Machine-learning estimates, not calculations

estimated r2SCAN gives F in interstitial configuration [+1] in Sc2O3 (Ia-3) (bixbyite) a diffusion barrier of 2.16 eV.

ML-estimated r2SCAN predicts that substitutional Ge on the Zn sublattice diffusing with a Zn vacancy carrying total charge -2 in wurtzite ZnO has a hopping barrier for long-range diffusion of 1.31 eV.

ML-r2SCAN gives the +2 state of Ag_i in HfSiO4 (I41/amd) (zircon-type) a migration enthalpy of 0.29 eV.

surrogate HSE06 gives interstitial Ca diffusion in Y3Al5O12 (Ia-3d) (garnet, charge +2) a migration barrier of 0.88 eV.

ML-predicted HSE06 predicts that the interstitial Ru atom [+2] in BAs (zinc-blende) has a long-range migration barrier of 2.69 eV.

estimated r2SCAN predicts that the +1 state of the As interstitial in zinc-blende ZnSe has a diffusion barrier of 0.6 eV.

ML-predicted r2SCAN predicts that Fe_i [+1] in HfO2 (P21/c) (monoclinic) has a migration barrier of 2.9 eV.

ML-predicted r2SCAN predicts that the Cd_Si–V_Si complex in charge state +2 in 4H-SiC has an energy barrier for diffusion (excluding formation) of 4.24 eV.

surrogate r2SCAN predicts that Zr_int, q = +1 in silicon has a diffusion barrier of 2.25 eV.

surrogate r2SCAN gives Fe atom at an interstitial site in the +4 charge state in α-Al2O3 a migration barrier of 4.26 eV.

ML-predicted r2SCAN gives vacancy-mediated Si diffusion in GaSb (F-43m) (zinc-blende, on Ga's site, paired with a vacancy of Ga, charge +2) a migration barrier of 1.89 eV.

ML-predicted HSE06 gives the +5 state of interstitial Bi in bixbyite In2O3 an energy barrier for diffusion (excluding formation) of 1.89 eV.

ML-predicted r2SCAN gives vacancy-assisted Nb on Zn sites (with V_Zn) with charge -2 in zinc-blende ZnS a long-range migration barrier of 1.55 eV.